Calculated results with some random noise added

wurtzite GaN [P63mc], Sc on Ga's site next to Zn on Ga's site by approximate HSE -> binding energy (positive if they attract) (Sc_Ga(0) + Zn_Ga(-1) → Sc_Ga–Zn_Ga(-1)) -0.12 eV
α-tin monoxide [P4/nmm], potassium-vacancy pair (K_Sn–V_Sn) by approximate HSE -> binding energy (positive if they attract) (K_Sn(-1) + v_Sn(-2) → K_Sn–v_Sn(-3)) -0.45 eV
monoclinic hafnium oxide, tin-strontium pair (Sn_Hf–Sr_Hf) by approximate HSE (remark: the host may rearrange around Sn_Hf–Sr_Hf(0); the host may rearrange around Sr_Hf(0)) -> binding energy (positive if they attract) (between neutral defects) 0.23 eV
wurtzite aluminum nitride [P6_3mc], beryllium-hafnium pair (Be_Al–Hf_Al) by approximate HSE -> transition level above valence band (0/-1) 5.72 eV
LaAlO3 (lanthanum aluminate) [R-3c], migration of the tantalum interstitial, rhombohedral, net charge +5 by approximate r²SCAN (remark: In r2SCAN a form with the displaced host atom further from the guest, or the host further rearranged, lies up to 0.7 eV below the lowest compact form) -> migration barrier (in all three dimensions) 3.84 eV
α-quartz SiO2 [P3221], Ge on Si's site next to Mg on Si's site by approximate HSE (remark: the host may rearrange around Ge_Si–Mg_Si(+2); the host may rearrange around Ge_Si–Mg_Si(+1)) -> transition level above valence band (+2/+1) 0.18 eV
InP (indium phosphide) [F-43m], migration of the cobalt interstitial, zinc-blende, singly positive, unpaired electrons: 2 by approximate r²SCAN (remark: The search reached its limit of time before it had tried every likely hop, so a lower path is likelier than usual) -> migration barrier (in all three dimensions) 0.83 eV
beta-gallium oxide [C2/m], zinc-zirconium pair (Zn_Ga–Zr_Ga) by approximate HSE -> binding energy (positive if they attract) (Fermi level at mid-gap) 0.69 eV
Si3N4 (silicon nitride) [P6_3/m], migration of the phosphorus interstitial, β-phase, singly positive by approximate r²SCAN -> migration barrier (along [0 0 1]) 0.37 eV
diamond cubic silicon [Fd-3m], phosphorus-antimony pair (P_Si–Sb_Si) by approximate HSE -> binding energy (positive if they attract) (P_Si(+1) + Sb_Si(+1) + 2 e⁻ → P_Si–Sb_Si(0)) 0 eV
sinoite (disilicon dinitride oxide), carbon-vacancy pair (C_N–V_N) by approximate HSE (remark: C_N–v_N can rearrange into a lower defect; v_N can rearrange into a lower defect) -> binding energy (positive if they attract) (C_N(+1) + v_N(+1) → C_N–v_N(+2)) 0.73 eV
4H-silicon carbide, chlorine-hydrogen pair (Cl_C–H_i) by approximate HSE (remark: Cl_C–H_i(+4) may not be converged) -> binding energy (positive if they attract) (Cl_C(+3) + H_i(+1) → Cl_C–H_i(+4)) -1.44 eV
m-zirconia, oxygen divacancy (V_O–V_O) by approximate HSE -> transition level below conduction band (+3/+2) 2.1 eV
HfZrO4 (HZO) [Pc], scandium-vacancy pair (Sc_Hf–V_O), ordered mixed crystal by approximate HSE -> binding energy (positive if they attract) (Sc_Hf(-1) + v_O(+1) → Sc_Hf–v_O(0)) 0.52 eV
cubic scandium oxide, aluminum-aluminum pair (Al_Sc–Al_Sc) by approximate HSE -> binding energy (positive if they attract) (Al_Sc(-1) + Al_Sc(0) → Al_Sc–Al_Sc(-1)) 0.11 eV
WS2 (tungsten disulfide) [P6_3/mmc], migration of the bromine interstitial, bulk 2H, singly positive by approximate r²SCAN -> migration barrier (within the (0 0 1) plane) 0.69 eV